Source of all values: a machine-learned model estimating the named method's output, not calculations or measurements. Some random noise has been added.

Estimated pair binding energy for a single F interstitial and the vanadium-on-Hf substitution on neighbouring sites in HfO2 (Pca21) (remark: all defects neutral) (ML-predicted HSE06): 4.57 eV.
This section concerns the first-neighbour pair formed by Mg substituting for In and one Si atom in place of a host O atom in In2O3 (Ia-3) (remark: all defects neutral), whose defect-pair binding energy in ML-predicted HSE06 is 2.30 eV.
Evaluating the binding energy (neutral pair relative to its separate neutral parts, positive if bound) for an extra Ni atom between lattice sites and a single Ti atom replacing B in adjacent positions in the zinc-blende BAs lattice with ML-predicted HSE06 gives 1.8 eV.
We consider the Pd_Zn substitutional defect and the F_i defect in adjacent positions in the ZnS lattice, for which the ML-predicted HSE06 binding energy (neutral pair relative to its separate neutral parts, positive if bound) is 3.4 eV.
